Properties predicted by machine learning for real and hypothetical materials (not calculations)

orthorhombic ordered SrTe0.125Se0.125S0.75 (space group No. 65) by ML-r2SCAN and r2SCAN+rVV10 -> static dielectric constant ε0 11
monoclinic Ac2O2(SO4) (space group No. 15) by ML-r²SCAN -> static dielectric constant ε0 14
MoCl3 (space group P-31c) by ML-r2SCAN+U+rVV10 and HSE06 -> static dielectric constant ε0 4.8
SrMgYBiO6 (space group P-1) by ML-r²SCAN -> static dielectric constant ε0 18
cubic Ba2HoAsO6 (space group No. 225) by ML-r²SCAN -> static dielectric constant ε0 19
LiBeAs (space group P4/nmm) by ML-r²SCAN -> static dielectric constant ε0 15
triclinic Rb3CaIn4Sb3S2 (space group No. 1) by ML-r²SCAN -> static dielectric constant ε0 15
tetragonal MnTi2O5 (space group No. 87) by ML-r2SCAN+U and HSE06 -> static dielectric constant ε0 30
K3RaSr4Hg15Cl43 (space group C2/m) by ML-r2SCAN+rVV10 and HSE06 -> static dielectric constant ε0 9
rhombohedral BaO3 (space group No. 166) by ML-r2SCANh -> static dielectric constant ε0 12
orthorhombic Ba3PtS2 (space group No. 71) by ML-r2SCAN and r2SCAN+rVV10 -> static dielectric constant ε0 14
monoclinic Mg2MoO5 (space group No. 11) by ML-r2SCAN and HSE06 -> static dielectric constant ε0 11
tetragonal Sr3Hf2O7 (space group No. 139) by ML-r2SCAN0 -> static dielectric constant ε0 39
cubic Zr3Ni3As4 (space group No. 220) by ML-r2SCAN and r2SCAN+rVV10 -> static dielectric constant ε0 38
monoclinic HfZr2V6F24 (space group No. 12) by ML-r2SCAN+U and HSE06 -> static dielectric constant ε0 5.4
monoclinic LiTlZrO3 (space group No. 12) by ML-HSE -> static dielectric constant ε0 26